Compound & Symmetry & System & Theory & Remark & Result \\
\hline
SrCrP$_{2}$O$_{7}$ & P-1, #2 & at 300 K & ML-r²SCAN+U & - & lattice thermal conductivity κ$_{pure}$ of isotopically pure material 2.2 W/(m·K) \\
amorphous La62Si23Pd15 oxynitride with 22% N & - & - & ML-r²SCAN+rVV10 & a learned potential made the glass & formation energy E$_{f}$ -2.9 eV per atom \\